Surrogate-model predictions

I4/mmm VNi₃(001) deposited on P3̄1m CdAs₂O₆(101̄2) by ML-predicted r²SCAN+rVV10 (remark: this method failed a lab check: work of separation) => work of separation 3.38 J/m²
P6/mmm TaB₂(101̄1) deposited on P6̄m2 MoC(101̄0) by ML-predicted r²SCAN+rVV10 => work of separation 3.82 J/m²
P4/mbm Nb₃B₂(100) deposited on P6₃/mmc Zr(0001) by ML-predicted r²SCAN+rVV10 => work of separation 4.1 J/m²
Fd3̄m PrMg₂(110) deposited on P6/mmm HfB₂(101̄1) by ML-predicted r²SCAN+rVV10 => work of separation 2.75 J/m²
P63/mmc SrCuAs(0001) on Fm-3m PbS(100) by ML-predicted r²SCAN+rVV10 => work of separation 0.7 J/m²
P6₄22 TaSi₂(0001) deposited on P4/mmm MnPt(101) by ML-predicted r²SCAN+rVV10 => work of separation 3.84 J/m²
P6₃/mmc Nb₄AlC₃(0001) deposited on I4/mmm Ca₄As₂O(101) by ML-predicted r²SCAN+rVV10 (remark: this method failed a lab check: work of separation) => work of separation 1.8 J/m²
Fm3̄m RbI(110) deposited on I4/mmm Ba₂HfS₄(110) by ML-predicted r²SCAN+rVV10 => work of separation 0.34 J/m²
Pnnm PtGe₂(101) deposited on Pnma Cr₃C₂(001) by ML-predicted r²SCAN+rVV10 => work of separation 3.38 J/m²
Cmcm ScSi(001) deposited on C2/c ZrMo₂O₈(201̄) by ML-predicted r²SCAN+rVV10 (remark: this method failed a lab check: work of separation) => work of separation 2 J/m²
Fm3̄m ScSe(100) deposited on P3̄1m Ta₂N(0001) by ML-predicted r²SCAN+rVV10 => work of separation 2.43 J/m²
Na(110) deposited on ZrC(110) (rock salt structure) by ML-predicted r²SCAN+rVV10 (remark: this method has passed no lab check, and failed one on pairs that react) => work of separation 1.42 J/m²
P4/mcc NbTe₄(100) deposited on P3̄m1 AgScSe₂(101̄0) by ML-predicted r²SCAN+rVV10 (remark: this method failed a lab check: work of separation) => work of separation 0.29 J/m²
I4/mmm NbGa₃(101) deposited on I4/mcm CoSn₂(101) by ML-predicted r²SCAN+rVV10 => work of separation 2.07 J/m²
Fm3̄m Al(100) deposited on P6̄m2 LiPd(101̄1) by ML-predicted r²SCAN+rVV10 => work of separation 2.79 J/m²
P63/mmc Pm(0001) on Fd-3m Si(111) by ML-predicted r²SCAN+rVV10 (remark: this method failed a lab check: work of separation) => work of separation 3.3 J/m²
P6₃mc CdS(0001)A deposited on P3̄m1 MgO₂H₂(0001) by ML-predicted r²SCAN+rVV10 => work of separation 0.27 J/m²
P2₁2₁2 Pd₇Se₄(100) deposited on Cmcm MgTi₂O₅(110) by ML-predicted r²SCAN+rVV10 (remark: this method failed a lab check: work of separation) => work of separation 0.97 J/m²
Co(0001) on TiSi(210) (FeB structure) by ML-predicted r²SCAN+rVV10 (remark: this method has passed no lab check, and failed one on pairs that react) => work of separation 3.77 J/m²
Au(001) deposited on Ti₅Si₃(101̄0) (Mn5Si3 structure) by ML-predicted r²SCAN+rVV10 (remark: this method has passed no lab check, and failed one on pairs that react) => work of separation 3.24 J/m²
Amm2 KNbO₃(100) deposited on Fm3̄m LiCl(100) by ML-predicted r²SCAN+rVV10 => work of separation 0.3 J/m²
Cmcm HfGe₂(010) deposited on P6₃/mmc Nb₄AlC₃(0001) by ML-predicted r²SCAN+rVV10 => work of separation 4.29 J/m²
C2/m TaTe2(20-1) on R-3m B13C2(0001) by ML-predicted r²SCAN+rVV10 => work of separation 1.19 J/m²
Fd3̄m YPt₂(111) deposited on P6₃/mmc Ho(0001) by ML-predicted r²SCAN+rVV10 => work of separation 3.77 J/m²